Machine-learning estimates for known or invented materials (not calculations):

According to ML-r2SCAN+rVV10, amorphous (TiO2)0.788(Nb2O5)0.158(Bi2O3)0.055 (remark: a learned potential made the glass) has a formation energy E_f of -3.0 eV atom⁻¹.
At the ML-r2SCAN level, YTaAl16Ga3 (space group R3, rhombohedral) shows a plasma frequency of 4.3 eV.
According to ML-HSE06, interstitial O in Mg3(PO4)2 (space group R-3m) (remark: further charges may be stable) has a (+/0) charge transition level above the VBM of 1.2 eV.
At the ML-r2SCAN level, amorphous (Ga2O3)0.9(In2O3)0.1 (remark: a learned potential made the glass) shows a static dielectric constant ε_0 of 12.
At the ML-r2SCAN level, the Y3Tl–ZrO2 interface, with 2 O/nm² at the interface (remark: a learned potential made the glass; this method failed a lab check) shows an eWF of 3.5 eV.
At the ML-r2SCAN+rVV10 with HSE06 band edges level, F-43m GaN(100) on F-43m Li2AgSb(110) shows a barrier height for holes going from GaN to Li2AgSb of -2.6 eV.
At the ML-r2SCAN level, a dilute V solute in Rh (space group Fm-3m) shows a heat of solution with respect to the pure elemental solute of -1.7 eV.
According to ML-r2SCAN, the crystalline Zr3ScC4–Al2O3 interface (remark: a learned potential made the glass; this method failed a lab check) has an eWF of 3.6 eV.
According to ML-r2SCAN, Ba8Hf4Sn4Bi2P9 (space group R-3m, rhombohedral) has a formation energy from the elements of -1.2 eV atom⁻¹.
According to ML-r2SCAN+rVV10 with HSE06 band edges, ScNiBi(110) [F-43m] covered by CaS(100) [Fm-3m] has a barrier height for holes going from CaS to ScNiBi of -3.0 eV.
According to ML-r2SCAN, amorphous Ta68Cu18Hf14 (remark: a learned potential made the glass; the modulus is about 15% above a fully relaxed glass's) has a Young's modulus of 121 GPa.
At the ML-HSE06 level, C10H6N2O4 (space group C2/c, monoclinic) shows an estimated electronic band gap of 3.1 eV.